Calculated results with some random noise added

## 3C-SiC, B on C's site next to B on C's site
approximate HSE06 results
remark: at or just beyond a band edge in HSE06
+4/+1 ionization level above the VBM: 0.37 eV

## monoclinic HfO2 (P21/c), lutetium in place of one hafnium atom next to a magnesium atom occupying a hafnium site
approximate HSE06 results
remark: the host may rearrange around Lu_Hf–Mg_Hf(-1)
thermodynamic -1/-3 level above the valence band: 2.03 eV